Within ML-r2SCAN+rVV10, an In(101)/scheelite-structured CaWO₄(001) stack (remark: this method failed a lab check) is found to have a work of separation of 0.33 J/m².
Ni at the Hf position (Ni(Hf)) in tetragonal ordered Hf₀.₂₅Zr₀.₇₅O₂ (No. 111) was studied in ML-r2SCAN with HSE06 band edges (remark: further charges may be stable), where its transition level above valence band (0/-1) equals 1.50 eV.
Within an ML model of the study of a defect (r2SCAN, against HSE06's band edges), interstitial H in SiOSe (P213) (remark: further charges may be stable) is found to have a defect's formation energy in mid-gap, under the growth that favours it of 1.88 eV.
Within ML-r2SCAN+rVV10, a (110)-oriented cubic BaS surface (No. 225) (from the bulk band edges) is found to have an ionization energy of 4.59 eV.